Predictions of a model fitted to DFT for materials that may not exist (not calculations).

ML-r2SCAN meta-GGA gives Ba7Bi6Al2O19 (P63/mmc, no. 194) a mean electron effective mass of 1.0 electron masses.

ML-r2SCAN+U predicts that SrMg2FeO6 (R3, no. 146) has a formation energy of -2.1 eV per atom.

ML-HSE06 with spin–orbit coupling predicts that the GaP/GaAs0.375P0.625 interface grown on GaP(110) (remark: this method failed a lab check) has a hole barrier from the first layer into the second of -0.3 eV.

ML-r2SCAN meta-GGA predicts that Lu2Ni2O5 (Pna21) has a formation energy of -2.6 eV per atom.

ML-r2SCAN meta-GGA predicts that Hf3Pt/ZrO2 (remark: a learned potential made the glass; this method failed a lab check) has an effective work function of 3.7 eV.

ML-HSE06 with spin–orbit coupling predicts that the In0.625Al0.0625Ga0.3125As/InAs0.375P0.625 interface grown on InP(001) (remark: this method failed a lab check) has an electron barrier from the first layer into the second of 0.1 eV.

ML-r2SCAN meta-GGA predicts that Ta7BiP (Cm, no. 8) has a resistivity at 300 K of 117 μΩ cm.

ML-r2SCAN meta-GGA gives BaZr6Al2Zn2Cu4 (P-3m1, no. 164) a formation energy of -0.3 eV per atom.

ML-HSE06 hybrid DFT gives the (11-1) surface of Mg3Nb2O8 (C2/c, no. 15) (from the bulk band edges) an ionization potential of 8.2 eV.

ML-r2SCAN with HSE06 band edges predicts that substitutional Mg on the Ga site in GaAl3O6 (P-1, no. 2) (remark: further charges may be stable) has a transition level above valence band (0/-1) of 1.7 eV.

ML-r2SCAN meta-GGA predicts that a dilute solid solution of titanium in fcc palladium has a heat of solution from its element of -3.2 eV.

ML-HSE06 hybrid DFT predicts that HZO (P21/c, no. 14) has an electronic permittivity of 4.2.

ML-r2SCAN+D3 predicts that amorphous Si0.22Sb0.24S0.54 (remark: a learned potential made the glass) has a formation energy of -0.4 eV/atom.

ML-HSE06 with spin–orbit coupling gives the In0.5625Ga0.4375As/In0.375Al0.3125Ga0.3125As interface grown on InP(001) (remark: this method failed a lab check) an electron barrier from the first layer into the second of 0.4 eV.

ML-r2SCAN+rVV10 gives SiO2(101) (P41212)/TeO2(101) (remark: this method failed a lab check) a work of separation of 1.9 J/m².